Estimates, from a fitted model

For each compound: ML-estimated bandgap [electron volts]; ML-estimated enthalpy of formation ΔH_f [eV/atom]; ML-estimated Young's modulus [gigapascals]; ML-estimated shear modulus [gigapascals]; ML-estimated highest optical phonon frequency [meV]
Cu₂Sn₀.₉Si₀.₁S₃ is 1.20, -0.43, 72, 27.3, 54.3
BiPSe4 is 1.27, -0.21, 33.0, 13.1, 56.2
MgCd₂As₂ is 0.64, -0.38, 64, 24.8, 27.9
LiSbSe1.5O0.5 is 1.24, -0.9, 37.8, 15.1, 68.7
CsIn(MnS3)2 is 1.81, -0.9, 35.3, 14.1, 51.3
ordered Cs₀.₅Na₀.₅Br is 6.57, -2.0, 20.6, 8.1, 17.6
AgGdBaTe₃ is 1.44, -1.4, 50, 19.9, 18.7
K2.97Cs0.03Sb2Br9 is 2.48, -1.2, 17.2, 6.8, 26.7
SrIn₂Si₄Ir₄ is 0.32, -0.69, 189, 73, 56.6
Ba₀.₇₅In₁.₉₉₅Sb₀.₁₀₅Ag₀.₂Te₄ is 0.98, -0.74, 36.4, 14.2, 24.3
RbSmGe₀.₉₉Si₀.₀₁Se₄ is 2.22, -1.3, 32.3, 12.8, 37.7
Hg₆.₉Eu₀.₆As₄Cl₆ is 1.80, -0.65, 30.5, 11.6, 34.5
PdLaSb (F-43m) is 0.33, -1.2, 90, 32.9, 20.7
Rb₂TiBr₁.₅I₀.₅Cl₄ is 1.64, -1.9, 19.5, 7.5, 44.4
Cd3FeO4Cl is 2.28, -1.4, 76, 27.9, 83.7
Cs₂SeBr₆ (Fm-3m) is 2.19, -1.1, 18.1, 7.1, 27.3
Gd₀.₉Sc₀.₁H₃ (Fm-3m) is 2.47, -0.60, 115, 48.9, 198
K2RbInP2 is 1.40, -0.54, 30.2, 11.8, 35.5
ScZrNaS₄ is 2.12, -1.9, 61, 23.8, 47.7
RbCo₀.₀₄Ga₀.₉₆O₂ is 3.68, -2.1, 75, 29.0, 91.9
BaW₀.₃₈Mo₀.₆₂O₄ is 4.25, -2.7, 70, 27.4, 116
CaLiSb (P6₃/mmc) is 1.38, -1.0, 69, 30.4, 43.7
Ga₁.₈Mn₀.₂O₃ (R-3c) is 4.13, -2.2, 228, 85, 93.8
CdGe₂Na₆Rb₂S₉ is 3.12, -1.1, 31.5, 12.1, 53.4
In₀.₃₅TeSn₀.₆₅ is 0.30, -0.33, 52, 19.4, 9.39
MnO0.1S1.9 is 1.98, -0.76, 88, 34.7, 63.3
AlKS₂ is 4.48, -1.6, 30.7, 12.0, 62.0
CuInS₀.₁Se₁.₉ is 0.99, -0.53, 59, 22.2, 33.0
Lu0.92Pr0.08PO4 is 8.48, -3.4, 171, 67, 133
BaV₅.₉₅Sb₀.₀₅O₁₁ is 0.36, -2.7, 192, 74, 89.9
K9SbTe6 (I4/mcm) is 1.61, -1.0, 18.3, 7.1, 22.8
Y₀.₁La₁.₉Co₂Se₂O₃ is 1.39, -2.2, 107, 41.3, 64.0